Properties predicted by machine learning for real and hypothetical materials (not calculations).

When the GaN (10$\bar{1}$0)–ZrB$_2$ interface is calculated with ML-r2SCAN with HSE06 band edges (remark: this method failed a lab check), the E$_c$ − E$_F$ at the interface is 0.86 eV.
We ran ML-r2SCAN+rVV10 on glassy 98.5WO$_3$·1.5La$_2$O$_3$ (remark: a learned potential made the glass) and found that its formation energy per atom (E$_{form}$) is -2.25 eV atom⁻¹.
We ran ML-r2SCAN+rVV10 with HSE06 band edges on the 1T-TaS$_2$/single-layer phosphorene junction (remark: this method failed a lab check) and found that its E$_c$ − E$_F$ at the interface is 1.18 eV.
When glassy Si$_7$Sb$_3$Se$_{40}$S$_{50}$ is calculated with an ML model of a learned potential, the ρ is 2.93 g/cm^3.
We ran ML-r2SCAN on Au$_2$RbPO$_4$ (P6$_3$mc) and found that its bulk modulus B$_0$ is 31.2 GPa.
We ran ML-r2SCAN+rVV10 with HSE06 band edges on the In (001)/single-layer ZrNCl junction (remark: this method failed a lab check) and found that its E$_c$ − E$_F$ at the interface is 0.18 eV.
When the (201) surface plane of CrSbS (P2$_1$3) is calculated with ML-RPBE, the ΔE_H (RPBE) is 0.06 eV.
When the junction between In$_{0.5625}$Al$_{0.4375}$As$_{0.6875}$P$_{0.3125}$ and In$_{0.0625}$Al$_{0.625}$Ga$_{0.3125}$As$_{0.8125}$Sb$_{0.1875}$ (substrate: InP(001)) is calculated with ML-HSE06 with spin–orbit coupling (remark: this method failed a lab check), the VBO (first layer relative to the second layer) is -0.30 eV.
We ran ML-r2SCAN on the (22$\bar{1}$) surface plane of PtRhRu$_6$ (C2/c) and found that its work function φ is 5.09 eV.
When Th$_6$SrO$_{13}$ (P$\bar{1}$) is calculated with ML-r2SCANh, the estimated bandgap is 5.38 eV.
When Ga$_3$MgAs$_3$Te (R3m) is calculated with ML-r2SCAN+rVV10, the bulk modulus B$_0$ is 61 GPa.
We ran ML-r2SCAN with hybrid band edges on a-Al$_{0.9}$Nd$_{0.1}$O$_{0.91}$N$_{0.39}$/SiGe (remark: a learned potential made the glass; this method failed a lab check; 4f levels left out) and found that its ΔE$_c$ (barrier for electrons) is 1.78 eV.
We ran ML-r2SCAN with HSE06 band edges on a vanadium atom occupying a silicon lattice site in SiS$_2$ (P2$_1$/c) (remark: further charges may be stable) and found that its (0/−) charge transition level above the VBM is 2.30 eV.
We ran ML-r2SCAN with HSE06 band edges on LaRh2 on β-Ga2O3(001) (remark: this method failed a lab check) and found that its E$_c$ − E$_F$ at the interface is 0.15 eV.
When Co on Cu's site in CuMgSe4O10 (P-1) is calculated with an ML model of the study of a defect (r2SCAN, against HSE06's band edges) (remark: further charges may be stable), the ΔE$_f$ of the defect at midgap under optimal growth conditions for its formation is 0.56 eV.
We ran ML-r2SCAN+rVV10 on Cd2Zn2PTe2Br (P1) and found that its estimated bandgap is 1.48 eV.
When Rb7Be28Al2BiSb22 (P4/mmm) is calculated with ML-r2SCAN+rVV10, the κ$_L$ (avg., isotopically pure, 300 K, r2SCAN-BTE) is 4.1 W/(m K).
We ran ML-r2SCAN+rVV10 on I-42d AgInSe2(110) on R-3m SrCN2(01-12) (remark: this method failed a lab check) and found that its work of separation is 0.67 J m-2.
We ran ML-r2SCAN+rVV10 on C$_{10}$H$_{18}$Br$_2$CoN$_6$ (P2$_1$/c) and found that its hole effective mass is 16.5 mₑ.
When Al$_2$Rh$_4$MgSc (P4/mmm) is calculated with ML-r2SCAN, the formation energy is -1.03 eV atom⁻¹.
When a manganese atom occupying a gallium lattice site in Ga$_2$Sr$_3$P$_4$ (C2/c) is calculated with ML-r2SCAN with HSE06 band edges (remark: further charges may be stable), the (0/−) charge transition level above the VBM is 0.46 eV.
When Be$_4$B$_6$O$_{13}$ (I$\bar{4}$3m) is calculated with ML-HSE06, the estimated bandgap is 8.65 eV.
When interstitial H in Ir2S3 (Pbcn) is calculated with ML-r2SCAN with HSE06 band edges (remark: further charges may be stable), the (+/0) charge transition level above the VBM is 1.40 eV.
When AlNi$_2$Si (P4mm) is calculated with ML-r2SCAN, the Drude plasma frequency is 5.58 eV.